A fitted model's guesses for known or invented materials

[ML-r²SCAN] ZrMn2O6 (C2/c, no. 15): predicted band-gap deformation potential dE_g/d ln V = -3.88 eV
[ML-r²SCAN] BaNa3GdAlO2F7 (P-3m1, no. 164): predicted band-gap deformation potential dE_g/d ln V = -4.50 eV
[ML-r2SCAN+U] Mg6Co3As3WO20 (P21/c): predicted band-gap deformation potential dE_g/d ln V = 0.83 eV
[ML-r²SCAN] BaLa2O4 (I41/a, no. 88): predicted band-gap deformation potential dE_g/d ln V = 0.48 eV
[ML-r2SCAN+rVV10] ordered Sr0.5Ca0.5S (R-3m, no. 166): predicted band-gap deformation potential dE_g/d ln V = 2.33 eV
[ML-r2SCAN+rVV10] C5H6N2O4 (P-1, no. 2): predicted band-gap deformation potential dE_g/d ln V = 1.06 eV
[ML-r2SCAN+U] CaMn6HfO12 (I41/acd): predicted band-gap deformation potential dE_g/d ln V = 0.83 eV
[ML-r²SCAN] RaSnO3 (P4/mbm, no. 127): predicted band-gap deformation potential dE_g/d ln V = -10.65 eV